{"compound": "Sr4MoOs3O12", "space_group": "Cmmm", "method": "ML-r²SCAN+U", "remark": "without LO-TO splitting", "top zone-centre optical mode [cm-1]": 773}